compound  method  remark  average coordination number of the cations
amorphous Zr64Nb32Ta4 oxide  ML-r2SCAN+rVV10  a learned potential made the glass  6.33
amorphous Zr50Al34Si16 oxynitride with 25% N  ML-r2SCAN+rVV10  a learned potential made the glass  5.25
Si0.44Li0.31B0.16Na0.09O1.32 glass  ML-r2SCAN+rVV10  a learned potential made the glass  3.92
La0.6Hf0.3Ti0.1O1.7 glass  ML-r2SCAN+rVV10  a learned potential made the glass  6.52
La0.57Bi0.19Te0.13W0.11O1.73 glass  ML-r2SCAN+rVV10  a learned potential made the glass  5.95
amorphous Hf49Zn35Ba16 oxide  ML-r2SCAN+rVV10  a learned potential made the glass  5.68
Sr0.65Nb0.27Ge0.08O1.48 glass  ML-r2SCAN+rVV10  a learned potential made the glass  6.02
hafnium boron oxynitride glass (B/(Hf+B) = 0.22, N/(N+O) = 0.37)  ML-r2SCAN+rVV10  a learned potential made the glass  5.50
Mg0.38Hf0.24Te0.19Ge0.19O1.62 glass  ML-r2SCAN+rVV10  a learned potential made the glass  5.02
silicon titanium lanthanum boron oxynitride glass (Ti/(Si+Ti+La+B) = 0.15, La/(Si+Ti+La+B) = 0.12, B/(Si+Ti+La+B) = 0.12, N/(N+O) = 0.18)  ML-r2SCAN+rVV10  a learned potential made the glass  4.36
Si0.83Al0.1B0.07O1.92 glass  ML-r2SCAN+rVV10  a learned potential made the glass  3.93
Hf0.47Ti0.31Ta0.22O2.11 glass  ML-r2SCAN+rVV10  a learned potential made the glass  6.05
amorphous Ga81Sn19 oxide  ML-r2SCAN+rVV10  a learned potential made the glass  4.90
Si0.48Zn0.32Al0.2O1.58 glass  ML-r2SCAN+rVV10  a learned potential made the glass  4.10
silicon hafnium oxynitride glass (Hf/(Si+Hf) = 0.32, N/(N+O) = 0.39)  ML-r2SCAN+rVV10  a learned potential made the glass  4.56
B0.51Ti0.49O1.75 glass  ML-r2SCAN+rVV10  a learned potential made the glass  4.27